* Cd4TeSeS2 (space group I-42m): ML-r2SCAN+rVV10 CBM effective mass 0.127 m_0
* PrZrCl7 (space group P21): ML-r2SCAN+rVV10 CBM effective mass 5.3 m_0
* Na2U2GeO8F2 (space group I41/amd): ML-r²SCAN CBM effective mass 36 m_0
* KSbS2 (space group P-1): ML-r2SCAN+rVV10 CBM effective mass 0.76 m_0
* NpP2S6 (space group P42/m): ML-r²SCAN CBM effective mass 10.4 m_0
* ordered ZnTe0.25Se0.75 (space group P213): ML-r2SCAN+rVV10 CBM effective mass 0.134 m_0
* Sm3Hf3O8Se2 (space group P21/m): ML-r2SCAN+U CBM effective mass 1.63 m_0
* NaCdAg2SnCl7 (space group P-1): ML-r2SCAN+rVV10 CBM effective mass 0.85 m_0
* SnGa2O4 (space group P3112): ML-r2SCAN+U CBM effective mass 0.99 m_0
* CsNa6NpO6 (space group R-3m): ML-r²SCAN CBM effective mass 16.0 m_0
* Ni2MnO2(AlO3) (space group Pbam): ML-r2SCAN+U CBM effective mass 2.21 m_0
* C16H15FN4O (space group P-1): ML-r2SCAN+rVV10 CBM effective mass 7.1 m_0
* BaZnGaF7 (space group P21/c): ML-r²SCAN CBM effective mass 0.54 m_0
* Sc2PO4(AsO4) (space group I-4m2): ML-r²SCAN CBM effective mass 2.17 m_0
* Rb2Si2Se5 (space group C2/c): ML-r2SCAN+rVV10 CBM effective mass 0.84 m_0
* Se18K14MnN8O4 (space group P-1): ML-r2SCAN+rVV10 CBM effective mass 6.3 m_0